{"formula": "InAs0.0625P0.9375/Hg0.1875Mg0.8125Se on GaSb(001)", "xc": "ML-HSE06+SOC", "remark": "this method failed a lab check", "barrier height for electrons going from InAs0.0625P0.9375 to Hg0.1875Mg0.8125Se [eV]": 0.38}
{"formula": "Si0.75Ge0.125Sn0.125/Sn0.09375Ge0.90625 heterojunction, coherently strained to (001)-oriented InP", "xc": "ML-HSE06+SOC", "remark": "this method failed a lab check", "barrier height for electrons going from Si0.75Ge0.125Sn0.125 to Ge0.90625Sn0.09375 [eV]": 0.06}
{"formula": "Ge0.3125Si0.6875/Sn heterojunction, coherently strained to (001)-oriented Si0.75Ge0.25", "xc": "ML-HSE06+SOC", "remark": "this method failed a lab check", "barrier height for electrons going from Si0.6875Ge0.3125 to Sn [eV]": 0.09}
{"formula": "InAs/Zn0.375Mg0.625Se0.875Te0.125 heterojunction, coherently strained to (001)-oriented InP", "xc": "ML-HSE06+SOC", "remark": "this method failed a lab check", "barrier height for electrons going from InAs to Zn0.375Mg0.625Se0.875Te0.125 [eV]": 1.06}
{"formula": "Zn0.3125Cd0.6875Se/ZnS on Zn0.6875Mg0.3125S(001)", "xc": "ML-HSE06+SOC", "remark": "this method failed a lab check", "barrier height for electrons going from Zn0.3125Cd0.6875Se to ZnS [eV]": 0.87}
{"formula": "Ga0.75In0.25As/MgSe0.0625S0.9375 heterojunction, coherently strained to (001)-oriented ZnSe", "xc": "ML-HSE06+SOC", "remark": "this method failed a lab check", "barrier height for electrons going from In0.25Ga0.75As to MgS0.9375Se0.0625 [eV]": 0.79}
{"formula": "ZnSe0.3125S0.6875/AlP heterojunction, coherently strained to (110)-oriented AlP", "xc": "ML-HSE06+SOC", "remark": "this method failed a lab check", "barrier height for electrons going from ZnS0.6875Se0.3125 to AlP [eV]": -0.31}
{"formula": "Al0.5625Ga0.4375N/In0.375Ga0.625N on AlN(0001)", "xc": "ML-HSE06+SOC", "remark": "this method failed a lab check", "barrier height for electrons going from Al0.5625Ga0.4375N to In0.375Ga0.625N [eV]": -1.58}
{"formula": "In0.25Ga0.75As0.625Sb0.375/MgSe0.6875S0.3125 heterojunction, coherently strained to (001)-oriented In0.125Ga0.875Sb", "xc": "ML-HSE06+SOC", "remark": "this method failed a lab check", "barrier height for electrons going from In0.25Ga0.75As0.625Sb0.375 to MgS0.3125Se0.6875 [eV]": 1.00}
{"formula": "Ga0.1875Al0.8125As/Ge heterojunction, coherently strained to (001)-oriented InP", "xc": "ML-HSE06+SOC", "remark": "this method failed a lab check", "barrier height for electrons going from Al0.8125Ga0.1875As to Ge [eV]": -0.43}
{"formula": "Al0.9375Ga0.0625As0.6875P0.3125/GaP heterojunction, coherently strained to (001)-oriented GaP", "xc": "ML-HSE06+SOC", "remark": "this method failed a lab check", "barrier height for electrons going from Al0.9375Ga0.0625As0.6875P0.3125 to GaP [eV]": 0.52}
{"formula": "In0.625Al0.375As0.375Sb0.625/In0.6875Ga0.3125P0.875Sb0.125 on InP(110)", "xc": "ML-HSE06+SOC", "remark": "this method failed a lab check", "barrier height for electrons going from In0.625Al0.375As0.375Sb0.625 to In0.6875Ga0.3125P0.875Sb0.125 [eV]": -0.28}
{"formula": "GaSb0.25As0.75/AlSb0.0625As0.9375 heterojunction, coherently strained to (110)-oriented In0.5Al0.5Sb", "xc": "ML-HSE06+SOC", "remark": "this method failed a lab check", "barrier height for electrons going from GaAs0.75Sb0.25 to AlAs0.9375Sb0.0625 [eV]": 0.72}
{"formula": "Ga0.5625In0.4375As/CdSe heterojunction, coherently strained to (001)-oriented InP", "xc": "ML-HSE06+SOC", "remark": "this method failed a lab check", "barrier height for electrons going from In0.4375Ga0.5625As to CdSe [eV]": -0.05}
{"formula": "GaP0.5625As0.4375/In0.3125Ga0.6875As0.3125P0.6875 heterojunction, coherently strained to (001)-oriented GaAs", "xc": "ML-HSE06+SOC", "remark": "this method failed a lab check", "barrier height for electrons going from GaAs0.4375P0.5625 to In0.3125Ga0.6875As0.3125P0.6875 [eV]": -0.16}
{"formula": "Ga0.0625In0.9375As/Al0.75In0.25Sb heterojunction, coherently strained to (001)-oriented GaAs0.4375Sb0.5625", "xc": "ML-HSE06+SOC", "remark": "this method failed a lab check", "barrier height for electrons going from In0.9375Ga0.0625As to In0.25Al0.75Sb [eV]": 1.05}